According to ML-QSGW, ZnCdS2 (Pmn21) has an estimated VBM–CBM gap of 3.5 eV. According to ML-HSE06, BaCu₂N₂ (P3̄m1, #164) has an estimated VBM–CBM gap of 0.0 eV.